Q: What does ML-r2SCAN+rVV10 with HSE06 band edges give for Os(0001) in contact with Si2N2O(110)?
A: The Ec − EF at the interface is 4.3 eV.